Predictions of a model fitted to DFT for real and hypothetical materials (not simulated directly)

AlBiSr2Te5 (Amm2, orthorhombic) was studied in ML-r2SCAN and r2SCAN+rVV10, where its static dielectric constant κ equals 21.5.
Within ML-r2SCANh, NbDyCa2O6 (P21/c, monoclinic) is found to have a static dielectric constant κ of 35.9.
Within ML-r2SCAN and r2SCAN+rVV10, LaRbS2 (R-3m, rhombohedral) is found to have a static dielectric constant κ of 11.5.
Mo2WCuCsO10 (P21/m, monoclinic) was studied in ML-r2SCAN+U and HSE06, where its static dielectric constant κ equals 11.5.
Within ML-r²SCAN, GaIn4Al3P8 (P42/mmc, tetragonal) is found to have a static dielectric constant κ of 11.6.
Within ML-r2SCAN and r2SCAN+rVV10, AgSrOF (P4/nmm, tetragonal) is found to have a static dielectric constant κ of 12.1.
InAl2Sb3 (P63mc) was studied in ML-r²SCAN, where its static dielectric constant κ equals 12.6.
PdMoNa4Se2O12 (P-1, triclinic) was studied in ML-r²SCAN, where its static dielectric constant κ equals 7.7.
sodium silver nitrite (NaAg(NO2)2) (Fdd2, orthorhombic) was studied in ML-r2SCAN and HSE06, where its static dielectric constant κ equals 5.76.
Se4H6Mg6Zn (P21/c, monoclinic) was studied in ML-r2SCAN and r2SCAN+rVV10, where its static dielectric constant κ equals 10.9.
MgMoS4 (C2/m) was studied in ML-r2SCAN and r2SCAN+rVV10, where its static dielectric constant κ equals 11.7.
MnB2O4 (C2/c, monoclinic) was studied in ML-r2SCAN+U+rVV10 and HSE06, where its static dielectric constant κ equals 9.3.
ScPO3 (Pnma, orthorhombic) was studied in ML-r2SCAN+U and HSE06, where its static dielectric constant κ equals 12.4.
langbeinite (sulfate of potash magnesia) was studied in ML-HSE06, where its static dielectric constant κ equals 6.6.
Within ML-r2SCAN+U and HSE06, Mg2SiNi14O18 (Immm) is found to have a static dielectric constant κ of 10.3.
Within ML-r²SCAN, Ga3BaLiN4 (P2/m, monoclinic) is found to have a static dielectric constant κ of 18.9.
Mg2Si2As3P (C2, monoclinic) was studied in ML-HSEsol, where its static dielectric constant κ equals 10.2.
Within ML-r2SCAN and HSE06, NbEuNaRbO5 (P4/nmm, tetragonal) is found to have a static dielectric constant κ of 12.5.
Within ML-r2SCAN+rVV10, Ga4GeS7 (Pc) is found to have a static dielectric constant κ of 10.8.
Within ML-r²SCAN, SnNiF6 (R-3, rhombohedral) is found to have a static dielectric constant κ of 4.99.
Within ML-r2SCAN+U, caesium hexafluoronickelate(IV) (Cs2NiF6) (Fm-3m, cubic) is found to have a static dielectric constant κ of 4.63.
Cr4HgSe2O11F4 (Cmc21) was studied in ML-r2SCAN+rVV10 and HSE06, where its static dielectric constant κ equals 8.4.
NbInMn2O6 (R3, rhombohedral) was studied in ML-r2SCAN+U and HSE06, where its static dielectric constant κ equals 23.7.
Within ML-r2SCAN+U and HSE06, NiAs2S4 (P42/mbc, tetragonal) is found to have a static dielectric constant κ of 10.5.
Within ML-r²SCAN, CdTl2SiSe4 (I-42m, tetragonal) is found to have a static dielectric constant κ of 25.4.
Within ML-r²SCAN, AlGaZnS4 (I-4, tetragonal) is found to have a static dielectric constant κ of 8.0.
Within ML-r2SCANh, Mg3ZnTi4O12 (R3) is found to have a static dielectric constant κ of 22.4.
V(PO4)F (C2/c) was studied in ML-r2SCAN+U and HSE06, where its static dielectric constant κ equals 15.3.
silver metaantimonate (AgSbO3) (Cmcm, orthorhombic) was studied in ML-r²SCAN, where its static dielectric constant κ equals 12.9.
Within ML-HSE06, TaTiZn2CaN5 (Cc, monoclinic) is found to have a static dielectric constant κ of 12.7.
Ta2V4O9 (C2/c) was studied in ML-r2SCAN+U, with HSE06's ε∞, where its static dielectric constant κ equals 13.3.
LaAl(PO4)2 (P-3) was studied in ML-r²SCAN, where its static dielectric constant κ equals 14.2.